Estimates, from a fitted model

Columns: ML-estimated bulk modulus [GPa]; ML-estimated Hill shear modulus [gigapascals]
MnGeH₆O₆ | 64, 29.1
Ti₄Mo₄N₅ | 289, 172
Sr₃ErZn₂Se₉ | 45.4, 21.7
samarium pyrogermanate | 139, 57
GdSn₂HO₆ | 153, 69
In₃GaO₆ | 188, 71
WF3 (space group Pmmn) | 33.5, 22.3
SCl6 | 7.7, 4.12
FeGe₂HO₆ | 94, 46.6
Os6C19SO13.3F5.7 | 15.2, 9.1
Eu₄Cd₄As₂Pt₂O₁₉ | 131, 42.9
GeSb₆Te₉.₇Se₀.₃ | 35.7, 18.5
strontium bromate | 31.9, 16.2
Fe₀.₉₄Co₀.₀₆Ti₂S₄ | 79, 47.3
DyO₃Y | 153, 74
Ag₃Si | 106, 34.7
La₂Ba₆Ti₄O₁₇ | 96, 51
VHO₂ | 131, 68
Ni0.09Co0.91 | 182, 82
Zn₂Cu | 98, 45.6
trigonal SrV₂Bi₂ (space group #164) | 46.3, 24.9
PrRhGe | 103, 35.5
Nb₀.₆C₁₃N₁.₄ | 102, 78
Ba₂YTaPdO₈ | 139, 73